Neither calculated nor measured, every value below is a machine-learned model's estimate of what the named method would find. Some random noise has been added.

Estimated interface segregation energy for one Sc atom in an interstitial position located at the Si(111)/CoSi boundary (remark: an idealized interface) (estimated r2SCAN): about -3.2 eV.
Question: For the Al(111)/MoO2(010) (tugarinovite structure) junction incorporating C at a dose of 2.5e14 cm^-2 (remark: this method has passed no lab check, and failed one on pairs that react), what is the relaxed separation work (lower of the values for leaving the impurity on the film or on the substrate) in estimated r2SCAN+rVV10? Answer: about 2.45 J/m².
For the Cu interstitial at the junction of ZrRh3 (relaxed from COD 1539035) and Ge(110) (remark: an idealized interface), we find the estimated r2SCAN segregation energy per atom (most stable interface position minus a position inside the semiconductor) to be about -2.0 eV.
The estimated HSE06 value of the pair binding strength (energy by which the neutral pair lies below its separate neutral constituents) for the first-neighbour pair formed by a single Zr atom replacing Si and a substitutional Pt atom in silicon is about 1.2 eV.
